Machine-learning estimates, not calculations

formula & method & remark & result \\
\hline
P4/mmm MnPd(101) on F-43m GaAs(100) & ML-r2SCAN+rVV10 & this method failed a lab check: work of separation & separation work 2.17 J/m² \\
P42/mnm IrO2(110) on Fm-3m RbCl(100) & ML-r2SCAN+rVV10 & this method failed a lab check: work of separation & separation work 0.8 J/m² \\
I4/m Ga2Te5(100) on I4/mmm Bi2O2Te(101) & ML-r2SCAN+rVV10 & - & separation work 0.32 J/m² \\
Tl (10-10)/TbPO4 (110) interface & ML-r2SCAN+rVV10 & this method failed a lab check: work of separation & separation work 0.45 J/m² \\
Zn (0001)/ZnF2 (100) interface & ML-r2SCAN+rVV10 & this method failed a lab check: work of separation & separation work 0.44 J/m² \\
Fm-3m ErAs(100) on Pa-3 CuS2(100) & ML-r2SCAN+rVV10 & - & separation work 1.11 J/m² \\
P213 PdGa(100) on Pnma TiSi(110) & ML-r2SCAN+rVV10 & - & separation work 2.41 J/m² \\
Pt2Si (101)/Rh (111) interface & ML-r2SCAN+rVV10 & - & separation work 3.44 J/m² \\
R-3c IrF3(10-14) on P2/c ScNbO4(110) & ML-r2SCAN+rVV10 & - & separation work 2.39 J/m² \\
I4/mmm VNi3(112) on Fd-3m LaPt2(111) & ML-r2SCAN+rVV10 & - & separation work 3.46 J/m² \\
I41/amd Sn(100) on P2/c ScTaO4(010) & ML-r2SCAN+rVV10 & this method failed a lab check: work of separation & separation work 0.44 J/m² \\
Pt (110)/Al4C3 (0001) interface & ML-r2SCAN+rVV10 & this method failed a lab check: work of separation & separation work 2.89 J/m² \\
R-3m Y2C(0001) on Pmmn CuTe(001) & ML-r2SCAN+rVV10 & - & separation work 2.15 J/m² \\
CuAlS2 (101)/CdSnAs2 (110) interface & ML-r2SCAN+rVV10 & - & separation work 0.72 J/m² \\
TeO3 (0001)/Fe2O3 (0001) interface & ML-r2SCAN+rVV10 & - & separation work 2.18 J/m² \\
Sr (001)/β-YF3-type YF3 (001) interface & ML-r2SCAN+rVV10 & this method failed a lab check: a work of adhesion's change between two substrates & ideal work of separation (W_sep) 0.77 J/m² \\
ScPt3 (111)/PaAs (100) interface & ML-r2SCAN+rVV10 & - & separation work 3.2 J/m² \\
I4/mcm Co2B(110) on P63/mmc Sr(10-10) & ML-r2SCAN+rVV10 & - & separation work 3.11 J/m² \\
AgAlS2 (101)/Bi2O2Te (103) interface & ML-r2SCAN+rVV10 & - & separation work 0.78 J/m² \\
Pm-3m TiRu(100) on Pnnm RuAs2(010) & ML-r2SCAN+rVV10 & this method failed a lab check: work of separation & separation work 3.36 J/m² \\
Ni3Sn4 (100)/ScPt3 (100) interface & ML-r2SCAN+rVV10 & - & separation work 3.47 J/m² \\
IrSi (011)/PtSi (011) interface & ML-r2SCAN+rVV10 & - & separation work 3.69 J/m² \\
Rb2O (100)/BaMg2Sb2 (10-11) interface & ML-r2SCAN+rVV10 & - & separation work 0.28 J/m² \\
LiCoO2 (0001)/Ba5Nb4O15 (0001) interface & ML-r2SCAN+rVV10 & - & separation work 1.92 J/m² \\